Surrogate-model predictions for real and hypothetical materials (not simulated directly):

B12 H12 Hg1 in C2/c, monoclinic by ML-DFT-r2SCAN => E_f -0.13 eV/atom
Ga1 O9 Sb3 in P21/m, monoclinic, migration of the Ga vacancy, ion charge: 3, path: the easiest by ML-HSE06 on a learned potential's paths => migration barrier 2.90 eV
Bi in C2/m, dilute Sc solute by ML-r2SCAN+rVV10 => enthalpy of solution from the pure element -0.58 eV
Au6 Nb1 S8 V1 in P-42m, tetragonal, Nb_Au by ML-r2SCAN+rVV10 with HSE06 band edges (remark: further charges may be stable) => (0/−1) level relative to the valence band maximum 1.42 eV